Surrogate-model predictions (not simulated directly)

Within ML-r2SCAN, BaYGa2 in Amm2 is found to have a bulk modulus under hydrostatic loading of 39 GPa. C8H12BGaAtN4S2 in C2/m, #12 was studied in ML-r²SCAN+rVV10, where its density of states effective mass of holes equals 5.6 m_e. Sr4HgCdIn2 in R-3m was studied in ML-r2SCAN, where its volume equals 33.2 A^3/atom. Within ML-r²SCAN+rVV10, NiO(100) grown on AlInP2(100) [zincblende (110)] is found to have an interface dipole potential step ΔV of -0.86 eV.